Values estimated by a neural network for real and hypothetical materials (not simulated directly).

ML-HSE run on KSi3As3 (Pbam), (031) surface, from the bulk band edges finished: electron affinity = 2.73 eV
ML-HSE run on strontium copper tellurate (Sr₂CuTeO₆) (I4/mmm, no. 139), (101) face, from the bulk band edges finished: electron affinity = 2.82 eV
ML-HSE run on barium zinc fluoride (BaZnF₄) (Cmc2₁, no. 36), (110) face, from the bulk band edges finished: electron affinity = 0.93 eV
ML-r²SCAN+rVV10 run on MgCdSe2 (P3m1), (10-11) surface, from the bulk band edges finished: electron affinity = 4.40 eV
ML-r²SCAN run on strontium sulfate (SrSO₄) (Cmce, no. 64), (001) face, from the bulk band edges finished: electron affinity = 0.95 eV
ML-HSE run on BaSrSi (101) surface (Pnma, no. 62), from the bulk band edges finished: electron affinity = 1.98 eV
ML-r²SCAN run on Cu2CdSnSe4 (I-42m), (001) surface, from the bulk band edges finished: electron affinity = 4.89 eV
ML-r²SCAN run on Np3As16S41 (R32), (10-14) surface, from the bulk band edges finished: electron affinity = 5.06 eV
ML-HSE run on barium sulfide (BaS) (Fm3̄m, no. 225), (100) face, from the bulk band edges finished: electron affinity = 1.87 eV
ML-HSE run on Li₃Ca₂NbN₄ (101̄) surface (C2/c, no. 15), from the bulk band edges finished: electron affinity = -0.23 eV
ML-r²SCAN run on Bi₂As₄O₁₃ (110) surface (C2/c, no. 15), from the bulk band edges finished: electron affinity = 3.77 eV
ML-HSE run on AsPO₄ (101) surface (P2₁/m, no. 11), from the bulk band edges finished: electron affinity = 2.73 eV